ML estimates for materials that may not exist.

| Crystal | Method | Electron barrier [eV] |
|---|---|---|
| Cu(001) on BaWO4(001) (scheelite structure) | ML-r²SCAN+rVV10 with HSE06 band edges | 1.86 |
| corundum-type Ga2O3(0001) with a Re(0001) overlayer | ML-r²SCAN+rVV10 with HSE06 band edges | 1.62 |
| MgF2(101) with a Pd(111) overlayer | ML-r²SCAN+rVV10 with HSE06 band edges | 3.94 |
| MgAl2O4(001) with a Co(0001) overlayer | ML-r²SCAN+rVV10 with HSE06 band edges | 3.30 |
| LaInO3(010) with a Bi(0001) overlayer | ML-r²SCAN+rVV10 with HSE06 band edges | 1.57 |
| Pb(111) on BeAl2O4(100) (olivine structure) | ML-r²SCAN+rVV10 with HSE06 band edges | 4.86 |
| brookite-type TiO2(110) with a Sb(0001) overlayer | ML-r²SCAN+rVV10 with HSE06 band edges | 0.55 |
| YF3(010) with a Fe(110) overlayer | ML-r²SCAN+rVV10 with HSE06 band edges | 3.59 |
| Sn(100) on NaF(001) (rock salt structure) | ML-r²SCAN+rVV10 with HSE06 band edges | 4.16 |
| CuAu(101) on NaTaO3(120) (orthorhombic perovskite structure) | ML-r²SCAN+rVV10 with HSE06 band edges | 0.38 |
| SrHfO3(001) with a NiAl(110) overlayer | ML-r²SCAN+rVV10 with HSE06 band edges | 1.93 |
| MgSiN2(100) with a Mo(110) overlayer | ML-r²SCAN+rVV10 with HSE06 band edges | 2.79 |
| CaWO4(001) with an Au(111) overlayer | ML-r²SCAN+rVV10 with HSE06 band edges | 1.86 |
| Cu3Au(111) on La2SiO5(100) (X1 oxyorthosilicate structure) | ML-r²SCAN+rVV10 with HSE06 band edges | 3.01 |
| Mg2SiO4(100) with a Pb(111) overlayer | ML-r²SCAN+rVV10 with HSE06 band edges | 3.43 |
| SrO-ended SrTiO3(001) with a Cr(110) overlayer | ML-r²SCAN+rVV10 with HSE06 band edges | 0.27 |
| Y2SiO5(001) with a Pd(111) overlayer | ML-r²SCAN+rVV10 with HSE06 band edges | 4.02 |
| Sc2O3(110) with an Ir(001) overlayer | ML-r²SCAN+rVV10 with HSE06 band edges | 2.71 |
| ThO2(110) with an Au(111) overlayer | ML-r²SCAN+rVV10 with HSE06 band edges | 4.31 |
| Ti-ended PbTiO3(100) with a Cu3Au(111) overlayer | ML-r²SCAN+rVV10 with HSE06 band edges | 0.89 |
| Ru(0001) on AlF3(01−12) (rhombohedral trifluoride structure) | ML-r²SCAN+rVV10 with HSE06 band edges | 2.34 |
| CaZrO3(001) with a Ni(001) overlayer | ML-r²SCAN+rVV10 with HSE06 band edges | 1.85 |
| BaO-ended BaSnO3(001) with a Pd(111) overlayer | ML-r²SCAN+rVV10 with HSE06 band edges | 0.45 |
| YTaO4(−111) with a V(110) overlayer | ML-r²SCAN+rVV10 with HSE06 band edges | 1.37 |
| Nb2O5(111) with a Zr(0001) overlayer | ML-r²SCAN+rVV10 with HSE06 band edges | 0.34 |
| Au(111) on LiF(110) (rock salt structure) | ML-r²SCAN+rVV10 with HSE06 band edges | 6.57 |
| TiN(001) on B2O3(01−11) (trigonal boria structure) | ML-r²SCAN+rVV10 with HSE06 band edges | 1.88 |
| BaF2(110) with a Pb(111) overlayer | ML-r²SCAN+rVV10 with HSE06 band edges | 3.76 |
| Si-ended La2SiO5(010) with an Ag(111) overlayer | ML-r²SCAN+rVV10 with HSE06 band edges | 2.43 |
| anatase-type TiO2(001) with a Cu(111) overlayer | ML-r²SCAN+rVV10 with HSE06 band edges | 0.18 |
| Ta2O5(110) with a Sn(100) overlayer | ML-r²SCAN+rVV10 with HSE06 band edges | 1.68 |
| LiGaO2(100) with a Rh(001) overlayer | ML-r²SCAN+rVV10 with HSE06 band edges | 1.98 |